Q: What does ML-HSE06 + SOC give for ZnSe/In0.9375Al0.0625As on GaAs(110)?
A: The predicted bandgap of In₀.₉₃₇₅Al₀.₀₆₂₅As is 0.497 eV.

Q: What does ML-r²SCAN give for CaRhSb (P4/nmm)?
A: The ε2 at 0.5 eV excluding the intraband (Drude) term is 28.0.

Q: What does ML-r2SCAN shifted to the HSE06 gap + SOC give for CaCdCl₄ (P2/m)?
A: The absorption threshold for vertical transitions at α = 1 μm⁻¹ is 5.28 eV.

Q: What does ML-r²SCAN give for a neutral Ir monovacancy in YIrH₆ (R3̄m) (Ir-rich limit)?
A: The unrelaxed E_form is 7.2 eV.

Task: estimate the ML-r²SCAN result for La₂Ag₃SnPd₄ (P4̄m2).
Answer: product of resistivity and electron mean free path along the most favourable axis 14.5 ×10⁻¹⁶ Ω m²

Task: estimate the ML-r2SCAN+rVV10 shifted to the HSE06 gap result for C₃H₄NaN₃O₄ (C2/m).
Answer: predicted absorption edge offset above Eg 0.110 eV

Task: estimate the ML-r²SCAN result for ScMgCuZn (F4̄3m).
Answer: abs(P(EF)) 3.2 %

Q: What does ML-r²SCAN give for LuHfV2Ni7Ge (Pbcm)?
A: The energy by which FM order is favored over the best competing order is -6 meV per magnetic atom.

Task: estimate the ML-r²SCAN result for Zr₂Rh₃Zn (P4mm).
Answer: R(633 nm) 45.7 %

Q: What does ML-r²SCAN give for SrCo₃Ni₂ (P2/m)?
A: The bulk modulus of elasticity is 106 GPa.

Q: What does ML-r2SCAN shifted to the HSE06 gap give for ZnSeO4 (I41/a)?
A: The η_max of an ideal 0.5 μm thick solar cell (direct transitions only) is 0.0 %.

Q: What does ML-r2SCAN+rVV10 give for the Al-terminated V₂AlC(0001) (211 MAX type)/Pt(111) interface (remark: this method failed a lab check)?
A: The Young–Dupré contact angle is 0 deg.